Surrogate-model predictions

| Compound | Method | Remark | Result |
|---|---|---|---|
| Fm-3m TiC(100) on F-43m SiC(100) | surrogate r2SCAN+rVV10 | this method failed a lab check: work of separation | interface separation energy 3.88 J/m² |
| RuAl(110) in contact with bismite-structured Bi2O3(010) | surrogate r2SCAN+rVV10 | this method failed a lab check: a work of adhesion's change between two substrates | work of interfacial separation per unit area 1.18 J/m² |